Predictions of a model fitted to DFT for possibly hypothetical materials:

Formula	Space group	Method	me* [m_e]
monoclinic K3CuSnSi3	C2	ML-r²SCAN	0.6
monoclinic Zn3AsIBr2	Pm	ML-r2SCAN+rVV10	0.21